Machine-learning estimates, not calculations

Compound  Functional  Remark  Work of separation [J/m2]
tetragonal CuAlS2(101)/orthorhombic InVO4(010)  ML-predicted r2SCAN+rVV10  -  1.43
L12 VIr3(111)/monoclinic NbTe2(20-1)  ML-predicted r2SCAN+rVV10  -  1.79
P4/mmm TiAl(110) on Fmmm Rb2P3(111)  ML-predicted r2SCAN+rVV10  this method failed a lab check: work of separation  1.36
orthorhombic CaTi2O4(001)/rhombohedral RbHoS2(10-14)  ML-predicted r2SCAN+rVV10  this method failed a lab check: work of separation  1.07
P-31m Ta2N(0001) on Pm-3m PrHg(111)  ML-predicted r2SCAN+rVV10  -  3.01
cubic Mo3Ga(110)/orthorhombic BaTiO3(010)  ML-predicted r2SCAN+rVV10  this method failed a lab check: work of separation  1.95
CsCl-type TbZn(100)/hexagonal BN(0001)  ML-predicted r2SCAN+rVV10  this method failed a lab check: work of separation  0.9
tetragonal CuAu(101)/cubic ScB12(111)  ML-predicted r2SCAN+rVV10  -  3.2
Pm-3m ScPt3(110) on I4/mmm Gd2BiO2(001)  ML-predicted r2SCAN+rVV10  -  3.77
P-3m1 SiTe2(01-11) on Fm-3m Co2MnSi(110)  ML-predicted r2SCAN+rVV10  -  1.83
cubic Ir(100)/ZrSi2-type HfGe2(001)  ML-predicted r2SCAN+rVV10  -  4.63
Im-3m K(111) on Im-3m W(110)  ML-predicted r2SCAN+rVV10  -  1.18
Fm-3m Pd(100) on Fm-3m Fe3Al(100)  ML-predicted r2SCAN+rVV10  -  4.34
trigonal Nd2O2S(0001)/hexagonal ZnO(10-10)  ML-predicted r2SCAN+rVV10  -  1.18
tetragonal TaP(001)/tetragonal Sn(110)  ML-predicted r2SCAN+rVV10  -  3.41
rhombohedral Ti5Al2C3(0001)/orthorhombic KCuO2(010)  ML-predicted r2SCAN+rVV10  this method failed a lab check: work of separation  0.45
α-Al(110)/CrB-type NiB(010)  ML-predicted r2SCAN+rVV10  -  2.73
orthorhombic Bi2S3(100)/orthorhombic PtO2(100)  ML-predicted r2SCAN+rVV10  -  1.24
Os(0001) on VSi-ended V3Si(001) (A15 structure)  ML-predicted r2SCAN+rVV10  this method has passed no lab check, and failed one on pairs that react  5.91
zircon-type HfSiO4(110)/delafossite CuCrO2(1-102)  ML-predicted r2SCAN+rVV10  -  1.16
K(110) on Ta-ended TaB2(0001) (aluminium diboride structure)  ML-predicted r2SCAN+rVV10  this method has passed no lab check, and failed one on pairs that react  0.87
P4/mmm FePt(001) on I-42d MgGeAs2(110)  ML-predicted r2SCAN+rVV10  this method failed a lab check: work of separation  2.8
orthorhombic Cu3Sn(001)/hexagonal Ti(10-10)  ML-predicted r2SCAN+rVV10  -  3.25
Ba(110) on TiSi2(010) (C49 structure)  ML-predicted r2SCAN+rVV10  this method has passed no lab check, and failed one on pairs that react  1.83
antifluorite Ir2P(100)/rhombohedral KDyS2(10-11)  ML-predicted r2SCAN+rVV10  this method failed a lab check: work of separation  1.4
α-Ta(100)/trirutile Bi2MgO6(110)  ML-predicted r2SCAN+rVV10  this method failed a lab check: work of separation  8.54
tetragonal Ta2B(001)/cubic ScS(100)  ML-predicted r2SCAN+rVV10  -  2.2
Fm-3m Al(111) on P-3m1 Pr2O2Se(01-11)  ML-predicted r2SCAN+rVV10  this method failed a lab check: work of separation  0.94
I4/mmm MoSi2(001) on R-3m Th3N4(0001)  ML-predicted r2SCAN+rVV10  this method failed a lab check: work of separation  2.28
scheelite CaWO4(001)/cubic MgSe(100)  ML-predicted r2SCAN+rVV10  -  1.09
cubic LuS(100)/stannite Cu2CdSnTe4(101)  ML-predicted r2SCAN+rVV10  this method failed a lab check: work of separation  1.49
I41/amd Mo2N(101) on P42/mnm TaO2(100)  ML-predicted r2SCAN+rVV10  -  2.52